Rough figures, taken from calculations and perturbed at random

approximate hybrid DFT (HSE06) run on 4H-carborundum, nearest-neighbor As(Si)–S(C) pair finished: binding energy (positive if they attract) (between neutral defects) = 0.65 eV
approximate hybrid DFT (HSE06) run on β-gallium sesquioxide (C2/m, #12), nearest-neighbor C(O)–Ge(Ga) pair finished: transition level below conduction band (0/-1) = 0.71 eV
approximate hybrid DFT (HSE06) run on alpha-quartz silicon(IV) oxide, Cuᵢ (remark: the host may rearrange around Cu_i(-1)) finished: transition level above valence band (+1/-1) = 6.09 eV
approximate hybrid DFT (HSE06) run on zinc-blende GaP (F-43m), Te on P's site next to Te on P's site (remark: the host may rearrange around Te_P–Te_P(0)) finished: binding energy (positive if they attract) (between neutral defects) = 0.46 eV
approximate hybrid DFT (HSE06) run on zinc-blende ZnS (F4̄3m, #216), nearest-neighbor Al(Zn)–Hᵢ pair finished: transition level above valence band (+2/0) = 1.39 eV
approximate hybrid DFT (HSE06) run on rhombohedral LaAlO3 (R-3c), N on O's site next to a vacancy of O (remark: N_O–v_O(+5) may not be converged) finished: transition level above valence band (+5/+3) = 1.17 eV
approximate hybrid DFT (HSE06) run on wurtzite gallium mononitride (P6₃mc, #186), nearest-neighbor In(Ga)–Mn(Ga) pair finished: binding energy (positive if they attract) (In_Ga(0) + Mn_Ga(+1) → In_Ga–Mn_Ga(+1)) = -0.26 eV
approximate hybrid DFT (HSE06) run on alpha-Al2O3 (R-3c), C on O's site next to Ti on Al's site (remark: C_O–Ti_Al(+5) may not be converged; C_O(+4) may not be converged) finished: binding energy (positive if they attract) (C_O(+4) + Ti_Al(+1) → C_O–Ti_Al(+5)) = -1.57 eV